Predictions of a model fitted to DFT for materials that may not exist (not first-principles results):

non-crystalline La0.56Hf0.34Y0.1Ox
functional: ML-r2SCAN+rVV10
remark: a learned potential made the glass
Young's modulus of elasticity: 98 GPa

a-Ir–Al–Ta–B (45 at.% Ir, 20 at.% Al, 7 at.% Ta and 28 at.% B)
functional: ML-r2SCAN
remark: a learned potential made the glass; the modulus is about 15% above a fully relaxed glass's
Young's modulus of elasticity: 183 GPa